# Values estimated by a neural network for possibly hypothetical materials

Crystal, Theory, Remark, Work of separation [J/m2]
I222 Ag2BaSnS4(010) on P63/mmc MoTe2(0001), ML-r2SCAN+rVV10, this method failed a lab check, 0.3
TiN (100)/Mg (10-10) stack, ML-r2SCAN+rVV10, this method failed a lab check, 1.1
TiAl3 (001)/SrRuO3 (010) stack, ML-r2SCAN+rVV10, this method failed a lab check, 5.2
R-3c Al2O3(01-12) on R-3m NaTmS2(10-14), ML-r2SCAN+rVV10, this method failed a lab check, 1.0
TiSb2 (112)/MgCu2 (111) stack, ML-r2SCAN+rVV10, this method failed a lab check, 2.2
TmAu (110)/YGa2 (10-11) stack, ML-r2SCAN+rVV10, this method failed a lab check, 2.2
Sb (0001)/CaPdF6 (01-12) stack, ML-r2SCAN+rVV10, this method failed a lab check, 0.7
Sc2C (0001)/CaUO4 (01-12) stack, ML-r2SCAN+rVV10, this method failed a lab check, 3.5